formula & space group & case & method & remark & result \\
\hline
Be$_{2}$RbP$_{3}$O$_{10}$ & C2/c & - & ML-DFT (r2SCAN) & - & formation energy -2.62 eV per atom \\
CdAl$_{2}$MnZr$_{2}$O$_{10}$ & P$\bar{6}$2m & - & ML-hybrid DFT (HSE06) & - & estimated band gap 3.36 eV \\
Mg$_{2}$OS & Pmmn & - & ML-DFT (r2SCAN) & - & electronic permittivity 4.21 \\
Ag2CdGeTe4 & I-42m & (001) surface & ML-r2SCAN+rVV10 & - & ionization energy 5.03 eV \\
V$_{5}$Si$_{2}$As(111) slab & P23 & - & ML-RPBE & - & adsorption energy of OOH by RPBE 1.92 eV \\
LaNbO4 & Pbcn & - & ML-r2SCAN+rVV10 & - & estimated band gap 4.27 eV \\
Au$_{8}$Si(301) slab & I4/mmm & - & ML-DFT (r2SCAN) & - & adsorption energy of F by r2SCAN -0.67 eV \\
Mg2Cu5Ni3O15 & P4mm & (111) surface & ML-RPBE & - & adsorption energy of CH3 by RPBE -0.36 eV \\
rhombohedral KSmS$_{2}$(10$\bar{1}$4)/rhombohedral BaTiO$_{3}$(11$\bar{2}$0) heterojunction & - & - & ML-r2SCAN+rVV10 with HSE06 band edges & 4f levels left out & valence offset (film less substrate) 2.11 eV \\
Mg solute in Cu at 850 K & - & - & ML-DFT (r2SCAN) & - & free energy of segregation to grain boundaries -0.44 eV \\
F-terminated diamond(001) contacted by Ti$_{5}$Si$_{3}$ & - & - & ML-r2SCAN with HSE06 band edges & this method failed a lab check & electron barrier 0.60 eV \\
La$_{7}$YP$_{16}$Ir$_{8}$Pt$_{8}$ & P4/mmm & - & ML-DFT (r2SCAN) & - & bulk modulus 161 GPa \\
SnCuAuO$_{4}$F & P2$_{1}$2$_{1}$2$_{1}$ & T = 300 K & ML-DFT (r2SCAN) & - & isotopically pure lattice thermal conductivity 5.7 W/(m K) \\
Ag & P6$_{3}$/mmc & dilute Mn impurity & ML-DFT (r2SCAN) & - & heat of solution from its element 0.23 eV \\
amorphous Ca$_{0.57}$Si$_{0.43}$O$_{0.586}$N$_{0.563}$ & - & - & ML-DFT (r2SCAN) & a learned potential made the glass & static dielectric constant 12.3 \\
monolayer MoSe2 on NbSe2 & - & - & ML-r2SCAN+rVV10 & - & unrelaxed work of separation 0.32 J/m² \\